Surrogate-model predictions for possibly hypothetical materials:

ML-r2SCAN+rVV10 run on two-layer AgLaAs₂S₆ (remark: this method failed a lab check) finished: interlayer separation energy = 0.304 J m⁻²
ML-r2SCAN+rVV10 run on bilayer Ni2AsS2 (remark: this method failed a lab check) finished: interlayer separation energy = 0.454 J m⁻²
ML-r2SCAN+rVV10 run on two-layer LuSe₃ (remark: this method failed a lab check) finished: interlayer separation energy = 0.385 J m⁻²
ML-r2SCAN+rVV10 run on two-layer TiS (remark: this method failed a lab check) finished: interlayer separation energy = 0.458 J m⁻²
ML-r2SCAN+rVV10 run on two-layer AcI₃ (remark: this method failed a lab check) finished: interlayer separation energy = 0.207 J m⁻²
ML-r2SCAN+rVV10 run on two-layer Sr₃Co₂O₅Br₂ (remark: this method failed a lab check) finished: interlayer separation energy = 0.315 J m⁻²
ML-r2SCAN+rVV10 run on two-layer Ca₂N (remark: this method failed a lab check) finished: interlayer separation energy = 0.504 J m⁻²
ML-r2SCAN+rVV10 run on two-layer BaAsSe₂F (remark: this method failed a lab check) finished: interlayer separation energy = 0.312 J m⁻²
ML-r2SCAN+rVV10 run on two-layer ThAgP₂Se₆ (remark: this method failed a lab check) finished: interlayer separation energy = 0.264 J m⁻²
ML-r2SCAN+rVV10 run on two-layer Bi₂PO₅(OH) (remark: this method failed a lab check) finished: interlayer separation energy = 0.436 J m⁻²
ML-r2SCAN+rVV10 run on two-layer Ti₂PSe₂ (remark: this method failed a lab check) finished: interlayer separation energy = 0.374 J m⁻²
ML-r2SCAN+rVV10 run on two-layer GaSiTe (remark: this method failed a lab check) finished: interlayer separation energy = 0.255 J m⁻²